Compound, Theory, Remark, Result
Ga0.875Al0.125As–Ga0.5Al0.5P heterointerface on a (001) GaAs substrate, ML-HSE06 + spin-orbit coupling, this method failed a lab check, VBM of Al0.125Ga0.875As relative to Al0.5Ga0.5P 0.54 eV
In0.3125Al0.6875As0.1875P0.8125/AlAs0.125P0.875 on GaAs(001), ML-HSE06 + spin-orbit coupling, this method failed a lab check, VBM of In0.3125Al0.6875As0.1875P0.8125 relative to AlAs0.125P0.875 0.12 eV
In0.625Al0.1875Ga0.1875As–Ga0.9375Al0.0625Sb heterointerface on a (001) InP substrate, ML-HSE06 + spin-orbit coupling, this method failed a lab check, VBM of In0.625Al0.1875Ga0.1875As relative to Al0.0625Ga0.9375Sb -0.91 eV
Ga0.4375Al0.5625As–AlAs heterointerface on a (001) GaAs substrate, ML-HSE06 + spin-orbit coupling, this method failed a lab check, VBM of Al0.5625Ga0.4375As relative to AlAs 0.26 eV
InP0.0625As0.9375–InP0.375As0.625 heterointerface on a (001) InP substrate, ML-HSE06 + spin-orbit coupling, this method failed a lab check, VBM of InAs0.9375P0.0625 relative to InAs0.625P0.375 0.17 eV
Al0.375Ga0.625Sb/In0.4375Ga0.5625Sb on Al0.3125Ga0.6875Sb(001), ML-HSE06 + spin-orbit coupling, this method failed a lab check, VBM of Al0.375Ga0.625Sb relative to In0.4375Ga0.5625Sb -0.30 eV
In0.1875Ga0.8125Sb/In0.125Al0.875Sb on InAs0.6875P0.3125(001), ML-HSE06 + spin-orbit coupling, this method failed a lab check, VBM of In0.1875Ga0.8125Sb relative to In0.125Al0.875Sb 0.41 eV
In0.875Al0.125As0.5P0.5–InP0.875As0.125 heterointerface on a (110) InP substrate, ML-HSE06 + spin-orbit coupling, this method failed a lab check, VBM of In0.875Al0.125As0.5P0.5 relative to InAs0.125P0.875 0.14 eV
In0.3125Ga0.6875As0.75Sb0.25–In0.4375Al0.5Ga0.0625As heterointerface on a (001) InP substrate, ML-HSE06 + spin-orbit coupling, this method failed a lab check, VBM of In0.3125Ga0.6875As0.75Sb0.25 relative to In0.4375Al0.5Ga0.0625As 0.54 eV
InAs0.75P0.25/GaAs0.375Sb0.625 on In0.25Al0.75As(001), ML-HSE06 + spin-orbit coupling, this method failed a lab check, VBM of InAs0.75P0.25 relative to GaAs0.375Sb0.625 -0.53 eV
Sn0.0625Si0.9375–Ge0.875Si0.125 heterointerface on a (110) Si substrate, ML-HSE06 + spin-orbit coupling, this method failed a lab check, VBM of Si0.9375Sn0.0625 relative to Si0.125Ge0.875 -0.67 eV
Ge0.75Si0.25–GaAs heterointerface on a (110) Ge substrate, ML-HSE06 + spin-orbit coupling, this method failed a lab check, VBM of Si0.25Ge0.75 relative to GaAs 0.42 eV
GaN–In0.1875Al0.5Ga0.3125N heterointerface on a (10−10) Al0.1875Ga0.8125N substrate, ML-HSE06 + spin-orbit coupling, this method failed a lab check, VBM of GaN relative to In0.1875Al0.5Ga0.3125N 0.14 eV
Si0.34375Ge0.65625/In0.125Al0.8125Ga0.0625As0.8125P0.1875 on Si0.3125Ge0.6875(001), ML-HSE06 + spin-orbit coupling, this method failed a lab check, VBM of Si0.34375Ge0.65625 relative to In0.125Al0.8125Ga0.0625As0.8125P0.1875 0.76 eV
Ga0.125Al0.875Sb–Ga0.1875Al0.8125Sb heterointerface on a (001) GaSb substrate, ML-HSE06 + spin-orbit coupling, this method failed a lab check, VBM of Al0.875Ga0.125Sb relative to Al0.8125Ga0.1875Sb -0.03 eV
Al0.4375Ga0.5625As0.75P0.25–Si0.5Ge0.46875Sn0.03125 heterointerface on a (001) Ge substrate, ML-HSE06 + spin-orbit coupling, this method failed a lab check, VBM of Al0.4375Ga0.5625As0.75P0.25 relative to Si0.5Ge0.46875Sn0.03125 -0.54 eV